Machine-learning estimates, not calculations

Calculations on Se on the O sublattice and a vacancy left by a missing O atom side by side in monoclinic HfO2 with ML-predicted HSE06 yield a binding energy with pair and constituents neutral of 0.66 eV.

With surrogate DFT-HSE06, we obtain for a vacancy of C next to interstitial vanadium (V, which isn't a vacancy) in 4H-SiC [P63mc] a pair binding energy (positive means attraction) for (V$_\text{C}$-vanadium$_\text{i}$)$^{••}$ from V$_\text{C}^{•}$ + vanadium$_\text{i}^{•}$ of 2.56 eV.

With ML-predicted HSE06, we obtain for Si on O's site next to interstitial Cu in monoclinic Ga2O3 a binding energy of the pair in charge state +1 of 0.75 eV.

Calculations on Pd occupying one Si site immediately neighbouring an interstitial Cu atom in silicon with ML-HSE06 yield a binding energy (positive if they attract) (Pd_Si(0) + Cu_i(+1) → Pd_Si–Cu_i(+1)) of 0.5 eV.

Calculations on Mg in place of one Ga atom paired with a Ni_i interstitial in hexagonal GaN with ML-HSE06 yield a binding energy (positive if they attract) (Fermi level at the valence band's top) of 1.36 eV.

With ML-estimated HSE06, we obtain for the Fe-on-Zr substitution adjacent to I occupying one O site in monoclinic ZrO2 a fixed-charge binding energy (q = +4) of 0.46 eV.

Calculations on one Sn atom in place of a host Al atom as a nearest neighbour of Ta on the Al sublattice in α-Al2O3 with surrogate HSE06 yield an equilibrium binding energy at the conduction band's bottom of 0.58 eV.

Calculations on a single H interstitial and an interstitial N atom on neighbouring sites in β-Si3N4 with ML-estimated HSE06 yield a neutral binding energy of 4.11 eV.